trigonal EuGeBr (space group P-3m1) was studied in ML-r²SCAN+rVV10, where its formation energy equals -1.43 eV/atom. Within ML-r²SCAN+rVV10, c-BN(110) on a BaCu2O2(112) substrate (remark: this method failed a lab check) is found to have a work of separation of 1.18 J/m². Within ML-DFT-r2SCAN, rhombohedral Zn3SiTe3O2 (space group R3m) is found to have an electronic permittivity of 6.78. Within ML-r²SCAN, from the Fermi surface, orthorhombic La5AlV5GaTe8 (space group Amm2) is found to have a mean plasma frequency of 0.97 eV. Within ML-r²SCAN+rVV10 with HSE06 band edges, a ScAl3(111) contact to BaPdS2(010) (remark: this method failed a lab check) is found to have an electron barrier of 0.05 eV. amorphous (ZrO2)0.87(MgO)0.13 was studied in ML-r²SCAN+rVV10 (remark: a learned potential made the glass), where its formation energy equals -3.60 eV/atom. Within ML-r²SCAN+rVV10, amorphous Fe68B27P5 (mass density 2.778 g cm⁻³) (remark: a learned potential made the glass) is found to have a formation energy of 0.21 eV/atom. Mg2CdBr6·12H2O (space group R-3) was studied in ML-DFT-r2SCAN, where its hole mass equals 10.0 m_e. Within ML-r²SCAN with hybrid band edges, the Ge/Zr0.6Al0.4O1.54N0.17 interface (remark: a learned potential made the glass; this method failed a lab check) is found to have an electron barrier of 2.12 eV. Within ML-r²SCAN+rVV10, F-43m GaP(100) on P43212 ZnP2(001) (remark: this method failed a lab check) is found to have a work of separation of 1.02 J/m². Within ML-DFT-r2SCAN, amorphous SiO2/HfO2 with an oxide layer of 75% Sm and 25% Pr (remark: a learned potential made the glass; this method failed a lab check; the HfO2 is largely crystalline) is found to have a threshold shift of -0.529 V. Within ML-DFT-r2SCAN, the (111) face of cubic Pt2CoSn (space group Fm-3m) is found to have a work function of 4.69 eV.